RhIrSnCuY4 (space group P63/mmc) by ML-DFT (r2SCAN) -> optical absorption per unit volume of a small spherical particle in water between 700 and 1350 nm 6.47 μm²/μm³
CuPdMg (space group P3m1) by ML-DFT (r2SCAN) -> minimum plasma frequency 6.49 eV